tetragonal YMoSe₃ (P4/mmm), neutral Se vacancy defect, Se-rich limit by ML-r2SCAN+rVV10 → formation energy 2.5 eV
orthorhombic Mg₆Cu₂Ag (Immm) by ML-DFT (r2SCAN) → predicted band gap 0.0 eV
Ba(110) on a B-terminated CuAl2-type Ta₂B(001) substrate by ML-r2SCAN+rVV10 (remark: this method failed a lab check) → work of separation 2.0 J/m²
Ag2ZnSiTe2S2 (Fmm2) by ML-GW (G0W0 from HSE06) → predicted band gap 1.3 eV
silicon-arsenic-tellurium glass (9 at.% Si, 11 at.% As and 80 at.% Te) by ML-r2SCAN+D3 (remark: a learned potential made the glass) → formation energy 0.1 eV/atom
SrTiO3/KTa0.75Nb0.25O3 on LSAT(001) by an ML model of a dielectric-dependent hybrid with spin–orbit coupling (remark: this method failed a lab check) → electron barrier from the first layer into the second -0.4 eV
In₀.₁₂₅Ga₀.₈₇₅As/In₀.₂₅Ga₀.₇₅As₀.₅P₀.₅ heterojunction, coherently strained to (001)-oriented GaAs by ML-HSE06 with spin–orbit coupling (remark: this method failed a lab check) → electron barrier from the first layer into the second 0.2 eV
tetragonal TiZnAl₂ (P4/mmm) by ML-DFT (r2SCAN) → shear modulus 92 GPa
amorphous Si68Sr25Sc7 oxide by ML-hybrid DFT (HSE06) (remark: a learned potential made the glass) → predicted gap with tail states 5.6 eV
monoclinic C₅H₁₁NO (P2₁/c), O-site F by ML-r2SCAN with HSE06 band edges (remark: further charges may be stable) → transition level above valence band (+1/0) 2.9 eV
orthorhombic ScCrP (Pnma), single Cr ↔ Sc site swap, charge: 0 by ML-DFT (r2SCAN) → energy to exchange two nearby atoms 2.2 eV
Hf₁₅.₆Ta₁₃.₁Ge₂.₅O₆₈.₈ glass by ML-r2SCAN with HSE06's shift (remark: a learned potential made the glass; this method failed a lab check) → predicted Tauc gap 4.9 eV
Ti6NiN (R-3), (0001) surface by ML-DFT (r2SCAN) → work function 4.3 eV
monoclinic K₃NaTi₂O₆ (C2/m) by ML-DFT (r2SCAN) → electron effective mass 4 m_e
monoclinic ZrAs₂(PO₄)₃ (Cm) by ML-r2SCAN+U → electron effective mass 10 m_e
SbSiAsS (P3m1), at 300 K by ML-r2SCAN+rVV10 → isotopically pure lattice thermal conductivity 11 W/(m K)